Rough figures, taken from calculations and perturbed at random.

If approximate HSE06 is used for the Cd-on-Ga substitutional defect at the interface of InAs on (001)-oriented GaSb (1.33×10¹⁴/cm²), the resulting dopant energy at the interface relative to that in bulk GaSb is -0.03 eV.
When the H_i–Al_In complex in cubic In2O3 is treated with approximate HSE06, the binding energy (positive means attraction) for Fermi level in the middle of the gap is 0.02 eV.
Within approximate PBE0, the (0/-1) CTL above the VBM for Y on Zr's site in HfZrO4 (Pc, an ordered alloy) comes to 0.88 eV.
Method: approximate r²SCAN; property: E_form(vacancy); structure: vacancy-assisted diffusion of substitutional Pt on Ti sites in hcp Ti; value: about 2.46 eV.
In the case of the junction between the Al0.25Ga0.75As layer and the underlying (001)-oriented GaAs, the conduction band offset (Al0.25Ga0.75As relative to GaAs) from approximate r²SCAN is 0.12 eV.
The short answer is that the approximate r²SCAN upper-bound migration barrier for 3D percolation for vacancy-assisted diffusion of substitutional Fe on Al sites in wurtzite AlN (triply negative, unpaired electrons: 5) is about 2.22 eV.
Checked the approximate r2SCAN+rVV10 with HSE06 band edges valence band offset (TiO2 relative to K2S3) for the TiO2(101) [I41/amd]/orthorhombic K2S3(100) heterojunction and got about -2.64 eV.
If you need the metastable (+1/0) CTL above the VBM for a S_O center in bixbyite In2O3 (Ia-3), approximate r²SCAN gives -0.1 eV.
If approximate r²SCAN is used for Ti dissolved in Ta at 900 K, the resulting free energy of grain boundary segregation is -0.28 eV.
Using approximate r2SCAN with HSE06 band edges, we find that the φ_Bn for a film of Hf on c-BN(110) (remark: this method failed its lab check) is 3.74 eV.
With exchange and correlation described by approximate r2SCAN (VASP, relaxed), the segregation energy with respect to a bulk site for In for Si in plane 3 (site 1, with 4 Si as neighbours) at a contact of amorphous Ti0.50Si0.50 on Si, sample 11 is about -0.9 eV.
In the approximate r²SCAN description of Ag dissolved in Ta at 400 K, the free energy of grain boundary segregation is -0.4 eV.
The approximate r²SCAN functional places the binding energy of the solute-vacancy pair (positive when bound) for vacancy-assisted diffusion of substitutional Co on Au sites in fcc Au at -0.03 eV.
Approximate r²SCAN energy difference ΔE (As site in the bulk-like region of AlAs minus main interfacial site) for the N-on-As substitutional defect at the interface of AlAs on (001)-oriented GaAs (1.56×10¹⁴/cm²): 0.0 eV.
The approximate r2SCAN+rVV10 with HSE06 band edges value of the φ_Bp for orthorhombic Cu2SnTe3(121) on top of monoclinic SrGa4O7(100) (remark: this method failed a lab check: a barrier's change between two metals on one substrate) is 3.3 eV.
Approximate r²SCAN predicts the metastable (+1/0) CTL above the VBM for the N_O–C_Al complex in alpha-Al2O3 (R-3c) to be about 1.12 eV.
The short answer is that the approximate HSE06 (0/-1) CTL above the VBM for a S_O center in monoclinic HfO2 is 5.41 eV.
